Surrogate-model predictions

orthorhombic SrNbO₃ (010) on top of orthorhombic Sr₂Ge (001) by surrogate r2SCAN+rVV10 (remark: this method failed a lab check: work of separation) → interface separation energy 1.5 J m-2
P-3m1 ZrTe2(0001) on I-42d AgInS2(110) by surrogate r2SCAN+rVV10 (remark: this method failed a lab check: work of separation) → interface separation energy 0.2 J m-2
P6/mmm AlB2(10-12) on Pna21 BiInO3(110) by surrogate r2SCAN+rVV10 (remark: this method failed a lab check: work of separation) → interface separation energy 1.4 J m-2
Pnma IrGe(011) on P-6m2 WC(10-10) by surrogate r2SCAN+rVV10 → interface separation energy 2.8 J m-2
cubic Au (111) on top of orthorhombic OsSb₂ (010) by surrogate r2SCAN+rVV10 (remark: this method failed a lab check: work of separation) → interface separation energy 1.5 J m-2
cubic LaB₆ (111) on top of orthorhombic LaInO₃ (110) by surrogate r2SCAN+rVV10 (remark: this method failed a lab check: work of separation) → interface separation energy 1.8 J m-2
hexagonal MoC (101̄1) on top of tetragonal BaSrTi₂O₆ (100) [perovskite (110)] by surrogate r2SCAN+rVV10 (remark: this method failed a lab check: work of separation) → interface separation energy 2.2 J m-2
tetragonal BaNb₄O₆ (001) on top of cubic LiCl (100) by surrogate r2SCAN+rVV10 (remark: this method failed a lab check: work of separation) → interface separation energy 0.6 J m-2
tetragonal Nb₃Si₂ (100) on top of orthorhombic CuTe (001) by surrogate r2SCAN+rVV10 → interface separation energy 1.7 J m-2
Fm-3m Cu(100) on I4/mcm CuAl2(101) by surrogate r2SCAN+rVV10 → interface separation energy 2.9 J m-2
cubic Au (111) on top of orthorhombic BaCl₂ (001) by surrogate r2SCAN+rVV10 (remark: this method failed a lab check: work of separation) → interface separation energy 0.5 J m-2
orthorhombic Co₂Si (001) on top of tetragonal W₅Si₃ (110) by surrogate r2SCAN+rVV10 → interface separation energy 4.4 J m-2
orthorhombic Ca₂Ge (001) on top of tetragonal BaS₃ (001) by surrogate r2SCAN+rVV10 → interface separation energy 1.7 J m-2
rhombohedral B₁₃C₂ (0001) on top of cubic CoSi₂ (111) by surrogate r2SCAN+rVV10 → interface separation energy 3.3 J m-2
P63/mmc Ti2GaC(0001) on Pm-3m ScPd3(110) by surrogate r2SCAN+rVV10 → interface separation energy 4.4 J m-2
hexagonal Sc₅Si₃ (0001) on top of trigonal CaZn₂P₂ (0001) by surrogate r2SCAN+rVV10 (remark: this method failed a lab check: work of separation) → interface separation energy 2 J m-2
R-3m PdCoO2(01-15) on Pm-3m RuAl(110) by surrogate r2SCAN+rVV10 → interface separation energy 3 J m-2
P4/nmm InBi(001) on P-3m1 PdTe2(0001) by surrogate r2SCAN+rVV10 → interface separation energy 0.5 J m-2
cubic Cr₃Si (100) on top of hexagonal LaZn₅ (0001) by surrogate r2SCAN+rVV10 → interface separation energy 3.6 J m-2
cubic HfRu (110) on top of orthorhombic Ba₃P₄ (100) by surrogate r2SCAN+rVV10 (remark: this method failed a lab check: work of separation) → interface separation energy 2.3 J m-2
hexagonal PrBr₃ (112̄0) on top of tetragonal Cs₂HgO₂ (001) by surrogate r2SCAN+rVV10 → interface separation energy 0.2 J m-2
tetragonal Mo₅Si₃ (101) on top of hexagonal SrPd₅ (0001) by surrogate r2SCAN+rVV10 → interface separation energy 4 J m-2
Pt (001)/BeO (112̄0) interface by surrogate r2SCAN+rVV10 (remark: this method failed a lab check: a work of adhesion's change between two substrates) → work of interfacial separation per unit area 0.8 J m-2
cubic Nb₃Pt (100) on top of orthorhombic Sb₂S₃ (100) by surrogate r2SCAN+rVV10 (remark: this method failed a lab check: work of separation) → interface separation energy 2.9 J m-2